Estimates from a network trained on simulations for materials that may not exist (not first-principles results)

ML-DD-r2SCANH with spin-orbit coupling run on SrAl2GeO6 (#12) finished: DD-r²SCANH direct–fundamental gap difference Eg,dir − Eg = 0.114 eV
ML-DD-r2SCANH run on LaNd3InCl3O6 (P1) (remark: 4f levels left out) finished: DD-r²SCANH direct–fundamental gap difference Eg,dir − Eg = 0.087 eV